# ML estimates for known or invented materials (not simulated directly)

ML-r2SCAN+rVV10 run on Nb (110)–Li3PO4 (110) interface (remark: this method failed a lab check) finished: W_sep = 0.67 J/m2
ML-r2SCAN+rVV10 run on CuZn(110) on PdSi(111) (MnP structure) (remark: this method failed a lab check) finished: W_sep = 2.56 J/m2
ML-r2SCAN+rVV10 run on Cd (0001)–PdSi (111) interface (remark: this method failed a lab check) finished: W_sep = 1.55 J/m2
ML-r2SCAN+rVV10 run on Mo(110) on RhSi(110) (FeSi structure) (remark: this method failed a lab check) finished: W_sep = 4.09 J/m2
ML-r2SCAN+rVV10 run on Ga(010) on La2SiO5(100) (X1 oxyorthosilicate structure) (remark: this method failed a lab check) finished: W_sep = 0.91 J/m2
ML-r2SCAN+rVV10 run on Pd(111) on LaB6(111) (calcium hexaboride structure) (remark: this method failed a lab check) finished: W_sep = 3.05 J/m2
ML-r2SCAN+rVV10 run on Cu3Au(111) on Hf-ended SrHfO3(010) (orthorhombic perovskite structure) (remark: this method failed a lab check) finished: W_sep = 1.14 J/m2
ML-r2SCAN+rVV10 run on Nb (110)–NbSi2 (11−21) interface (remark: this method failed a lab check) finished: W_sep = 4.29 J/m2